Ca4Si2O7F2 (P21/c), N on O's site; ML-r2SCAN with HSE06 band edges (remark: further charges may be stable); (0/-) charge transition level above the VBM: 2.57 eV
CuAu(101)/Sr-ended orthorhombic perovskite-type SrHfO3(010); ML-r2SCAN+rVV10 with HSE06 band edges; Schottky barrier height for electrons: 3.04 eV